Estimated by a model fitted to DFT

{"compound": "alpha-alumina", "space_group": "No. 167", "system": "(C_Al + Be_Al) complex", "method": "ML-estimated HSE06", "remark": "shallow levels aren't counted", "transition level ε(4-/5-) measured from the VBM [eV]": 7.71}
{"compound": "zinc oxide", "system": "(H_i + C_O) complex", "method": "ML-predicted HSE06", "remark": "shallow levels aren't counted", "transition level ε(3+/+) measured from the VBM [eV]": 0.35}
{"compound": "α-quartz silica", "system": "(H_i + Al_Si) complex", "method": "ML-HSE06", "remark": "shallow levels aren't counted", "transition level ε(0/2-) measured from the VBM [eV]": 6.41}
{"compound": "polar orthorhombic hafnium oxide", "space_group": "No. 29", "system": "vanadium interstitial defect next to a Re-for-Hf substitution", "method": "ML-HSE06", "remark": "shallow levels aren't counted", "transition level ε(5-/6-) measured from the VBM [eV]": 5.92}